an ML model of a dielectric-dependent hybrid+SOC predicts that a KNb₀.₅Ta₀.₅O₃/NaSbO₃ heterostructure on a (001) SrTiO₃ substrate (remark: this method failed a lab check) has a band offset CBM(NaSbO₃) − CBM(KTa₀.₅Nb₀.₅O₃) of -0.67 eV. an ML model of a dielectric-dependent hybrid+SOC predicts that an AgNbO₃/KNb₀.₇₅Ta₀.₂₅O₃ heterostructure on a (001) LSAT substrate (remark: this method failed a lab check) has a band offset CBM(KTa₀.₂₅Nb₀.₇₅O₃) − CBM(AgNbO₃) of 0.04 eV. an ML model of a dielectric-dependent hybrid+SOC gives a BaTi₀.₂₅Hf₀.₇₅O₃/CaZrO₃ heterostructure on a (001) SrZrO₃ substrate (remark: this method failed a lab check) a band offset CBM(CaZrO₃) − CBM(BaHf₀.₇₅Ti₀.₂₅O₃) of 1.33 eV. an ML model of a dielectric-dependent hybrid+SOC predicts that a β-AlGaO₃/β-Ga₁.₂₅Al₀.₇₅O₃ heterostructure on a (2̄01) β-Al₀.₅Ga₁.₅O₃ substrate (remark: this method failed a lab check) has a band offset CBM(β-Al₀.₇₅Ga₁.₂₅O₃) − CBM(β-AlGaO₃) of -0.26 eV. an ML model of a dielectric-dependent hybrid+SOC predicts that a Pb₀.₅Sr₀.₅SnO₃/BaTi₀.₅Zr₀.₅O₃ heterostructure on a (001) Ba₀.₅Sr₀.₅HfO₃ substrate (remark: this method failed a lab check) has a band offset CBM(BaZr₀.₅Ti₀.₅O₃) − CBM(Sr₀.₅Pb₀.₅SnO₃) of 0.54 eV. an ML model of a dielectric-dependent hybrid+SOC predicts that a SrTi₀.₅Hf₀.₅O₃/BaGe₀.₅Ti₀.₅O₃ heterostructure on a (001) KTaO₃ substrate (remark: this method failed a lab check) has a band offset CBM(BaTi₀.₅Ge₀.₅O₃) − CBM(SrHf₀.₅Ti₀.₅O₃) of -0.15 eV. an ML model of a dielectric-dependent hybrid+SOC gives BiGaO3/BaGeO3 on SrHfO3(001) (remark: this method failed a lab check) a band offset CBM(BaGeO₃) − CBM(BiGaO₃) of -1.93 eV. an ML model of a dielectric-dependent hybrid+SOC predicts that LaAl0.75Sc0.25O3/BiAl0.25Sc0.75O3 on LaInO3(001) (remark: this method failed a lab check) has a band offset CBM(BiAl₀.₂₅Sc₀.₇₅O₃) − CBM(LaAl₀.₇₅Sc₀.₂₅O₃) of -1.67 eV. an ML model of a dielectric-dependent hybrid+SOC gives a KNb₀.₂₅Ta₀.₇₅O₃/YInO₃ heterostructure on a (001) BaSn₀.₂₅Ti₀.₇₅O₃ substrate (remark: this method failed a lab check) a band offset CBM(YInO₃) − CBM(KTa₀.₇₅Nb₀.₂₅O₃) of 1.42 eV. an ML model of a dielectric-dependent hybrid+SOC gives a β-AlGaO₃/β-AlGa₀.₇₅In₀.₂₅O₃ heterostructure on a (010) β-Al₀.₂₅Ga₁.₇₅O₃ substrate (remark: this method failed a lab check) a band offset CBM(β-AlIn₀.₂₅Ga₀.₇₅O₃) − CBM(β-AlGaO₃) of -0.50 eV. an ML model of a dielectric-dependent hybrid+SOC predicts that a Ca₀.₅Sr₀.₅SnO₃/Y₀.₅La₀.₅ScO₃ heterostructure on a (001) Ba₀.₅Pb₀.₅ZrO₃ substrate (remark: this method failed a lab check) has a band offset CBM(La₀.₅Y₀.₅ScO₃) − CBM(Sr₀.₅Ca₀.₅SnO₃) of 2.57 eV. an ML model of a dielectric-dependent hybrid+SOC predicts that a BaTiO₃/LaScO₃ heterostructure on a (001) NdScO₃ substrate (remark: this method failed a lab check) has a band offset CBM(LaScO₃) − CBM(BaTiO₃) of 2.75 eV. an ML model of a dielectric-dependent hybrid+SOC predicts that an Ag₀.₅K₀.₅TaO₃/Na₀.₅K₀.₅NbO₃ heterostructure on a (001) KTaO₃ substrate (remark: this method failed a lab check) has a band offset CBM(K₀.₅Na₀.₅NbO₃) − CBM(K₀.₅Ag₀.₅TaO₃) of -0.66 eV. an ML model of a dielectric-dependent hybrid+SOC predicts that PbSnO3/KNbO3 on NaSbO3(001) (remark: this method failed a lab check) has a band offset CBM(KNbO₃) − CBM(PbSnO₃) of -0.85 eV. an ML model of a dielectric-dependent hybrid+SOC gives β-AlGaO3/β-AlIn0.5Ga0.5O3 on β-Al0.5Ga1.5O3(010) (remark: this method failed a lab check) a band offset CBM(β-AlIn₀.₅Ga₀.₅O₃) − CBM(β-AlGaO₃) of -1.16 eV. an ML model of a dielectric-dependent hybrid+SOC predicts that a PbTiO₃/Ag₀.₅K₀.₅TaO₃ heterostructure on a (001) LaGaO₃ substrate (remark: this method failed a lab check) has a band offset CBM(K₀.₅Ag₀.₅TaO₃) − CBM(PbTiO₃) of 0.24 eV.